Neural-network predictions for possibly hypothetical materials

ML-r2SCAN with HSE06's shift run on amorphous Zr48Al41Y11 oxide (remark: a learned potential made the glass; this method failed a lab check) finished: estimated optical band gap Eg from the Tauc plot = 5.37 eV
ML-r2SCAN with HSE06's shift run on a-KSiZrON (26.9 at.% K, 18.8 at.% Si, 5.1 at.% Zr, 25.6 at.% O and 23.7 at.% N) (remark: a learned potential made the glass; this method failed a lab check) finished: estimated optical band gap Eg from the Tauc plot = 3.51 eV
ML-r2SCAN with HSE06's shift run on a-SiMgON (26.7 at.% Si, 15 at.% Mg, 37.9 at.% O and 20.4 at.% N) (remark: a learned potential made the glass; this method failed a lab check) finished: estimated optical band gap Eg from the Tauc plot = 5.21 eV
ML-r2SCAN with HSE06's shift run on amorphous yttrium tantalum oxide (Y0.59Ta0.41O1.91) (remark: a learned potential made the glass; this method failed a lab check) finished: estimated optical band gap Eg from the Tauc plot = 5.04 eV